Output of a DFT surrogate for known or invented materials (not first-principles results)

trigonal ordered Si$_{5.5}$Ge$_{5.5}$As$_4$ in No. 164, (10$\bar{1}$3) face, from the bulk band edges by ML-hybrid DFT (HSE06) -> ionization potential 4.9 eV
tetragonal Zn$_2$MnCa$_2$Sb$_2$O$_2$ in No. 139, (105) face by ML-DFT (r2SCAN) -> work function 3.2 eV
BaSc2Ag2 in Cmcm by ML-DFT (r2SCAN) -> plasma frequency 2.7 eV
hexagonal Zn$_6$Gd$_2$Ba in No. 191 by ML-DFT (r2SCAN) -> shear modulus 22 GPa
bilayer W2PO5(OH) by ML-r²SCAN+rVV10 (remark: this method failed a lab check) -> work of separation 0.50 J/m²
orthorhombic AlRe$_2$ in No. 62, (101) face by ML-DFT (r2SCAN) -> work function 4.7 eV
NpScTe in P4/nmm by ML-DFT (r2SCAN) -> resistivity at 300 K 69 μΩ cm
amorphous SiO2/HfO2 with an oxide layer of 75% La and 25% Ag by ML-DFT (r2SCAN) (remark: a learned potential made the glass; this method failed a lab check; the HfO2 is largely crystalline) -> threshold shift -0.82 V